Predictions of a model fitted to DFT for known or invented materials (not first-principles results):

ML-r²SCAN gives NbAl$_3$ on GaSb (100) an interfacial energy σ of 1.36 J/m^2. ML-r²SCAN gives Hf$_2$Au on GaP (110) an interfacial energy σ of 0.16 J/m^2. ML-r²SCAN gives Pt5Ga3 on CdSe(0001) an interfacial energy σ of 0.79 J/m^2. ML-r²SCAN predicts that HfH$_2$ on SiGe (100) has an interfacial energy σ of 0.99 J/m^2. ML-r²SCAN gives HfRh$_3$ on GaAs (100) an interfacial energy σ of 0.38 J/m^2. ML-r²SCAN gives TiB on Si(001) an interfacial energy σ of 1.31 J/m^2. ML-r²SCAN gives TiB on AlN(10-10) an interfacial energy σ of 2.47 J/m^2. ML-r²SCAN predicts that NbPd$_3$ on GaP (100) has an interfacial energy σ of 0.61 J/m^2. ML-r²SCAN gives Hf$_5$Si$_3$ on GaN (0001) an interfacial energy σ of 0.29 J/m^2. ML-r²SCAN predicts that NiSb on N-terminated diamond (100) has an interfacial energy σ of 3.90 J/m^2. ML-r²SCAN gives RuZn3 on AlN(0001) an interfacial energy σ of 1.77 J/m^2. ML-r²SCAN gives Pd$_3$B on ZnSe (110) an interfacial energy σ of 0.91 J/m^2. ML-r²SCAN predicts that Lu on Si (111) has an interfacial energy σ of -1.62 J/m^2. ML-r²SCAN gives TaRu on GaN (0001) an interfacial energy σ of 1.05 J/m^2. ML-r²SCAN gives ScAl3 on AlN(000-1) an interfacial energy σ of 1.71 J/m^2. ML-r²SCAN predicts that Pt on AlSb (001) has an interfacial energy σ of -2.96 J/m^2.